formula  method  remark  Schottky barrier Φn [eV]
ScB12/β-Ga2O3(100) interface  ML-r²SCAN with HSE06 band edges  this method failed a lab check  0.1
TaB2/Ge(110) interface  ML-r²SCAN with HSE06 band edges  this method failed a lab check  0.5
ScPt/BAs(001) interface  ML-r²SCAN with HSE06 band edges  this method failed a lab check  1.1
WC/SiGe(110) interface  ML-r²SCAN with HSE06 band edges  this method failed a lab check  0.6
Ta2Co on O-terminated diamond(111)  ML-r²SCAN with HSE06 band edges  this method failed a lab check  3.1
Ti3Ga/Ga2AsP(110) interface  ML-r²SCAN with HSE06 band edges  this method failed a lab check  0.9
ZrIr3/β-Ga2O3(-201) interface  ML-r²SCAN with HSE06 band edges  this method failed a lab check  0.1
Er2Pt/GaN(0001) interface  ML-r²SCAN with HSE06 band edges  this method failed a lab check; 4f levels left out  0.9
Ni3B on ZnO(000-1)  ML-r²SCAN with HSE06 band edges  this method failed a lab check  -0.2
TiCr2/InGaAs2(110) interface  ML-r²SCAN with HSE06 band edges  this method failed a lab check  -0.1
V3Sn/SiGe(100) interface  ML-r²SCAN with HSE06 band edges  this method failed a lab check  0.6
Pt3In/GaN(10-10) interface  ML-r²SCAN with HSE06 band edges  this method failed a lab check  1.5